Estimated by a model fitted to DFT

hexagonal Zr₅Ge₃(10-10) deposited on tetragonal CuBSe₂(101)
functional: ML-estimated r2SCAN+rVV10
remark: this method failed a lab check: work of separation
work of separation: 2.45 J/m²

hexagonal TaB₂(10-11) deposited on hexagonal BaAgSb(11-20)
functional: ML-estimated r2SCAN+rVV10
remark: this method failed a lab check: work of separation
work of separation: 1.4 J/m²

cubic MgAu(111) deposited on rhombohedral Ti₅Al₂C₃(0001)
functional: ML-estimated r2SCAN+rVV10
work of separation: 3.13 J/m²

rhombohedral Sb₂Te₃(0001) deposited on trigonal CaMg₂As₂(0001)
functional: ML-estimated r2SCAN+rVV10
work of separation: 0.51 J/m²

Pnma ZrGe(110) on Pca21 CoAsS(010)
functional: ML-estimated r2SCAN+rVV10
remark: this method failed a lab check: work of separation
work of separation: 1.9 J/m²

tetragonal Nb₃Si(110) deposited on cubic TbZn(110)
functional: ML-estimated r2SCAN+rVV10
work of separation: 3.03 J/m²

I4/mmm MoSi2(101) on I41md TaAs(101)
functional: ML-estimated r2SCAN+rVV10
work of separation: 2.74 J/m²

cubic GaP(110) deposited on cubic CoAl₂O₄(100)
functional: ML-estimated r2SCAN+rVV10
work of separation: 2.05 J/m²

cubic TbHg(110) deposited on orthorhombic Ir₂Si(010)
functional: ML-estimated r2SCAN+rVV10
work of separation: 3.5 J/m²

orthorhombic Ba₂ZnSb₂(010) deposited on rhombohedral SrCN₂(11-20)
functional: ML-estimated r2SCAN+rVV10
work of separation: 0.66 J/m²

P4/mmm FePt(100) on Pm-3m LaMg(111)
functional: ML-estimated r2SCAN+rVV10
work of separation: 3.42 J/m²

cubic ScNi₂(111) deposited on orthorhombic SrCaGe(001)
functional: ML-estimated r2SCAN+rVV10
remark: this method failed a lab check: work of separation
work of separation: 2.25 J/m²